ML-HSE06 hybrid DFT predicts that Ca3As2S8 [P21/c] has an estimated band gap Eg of 2.63 eV.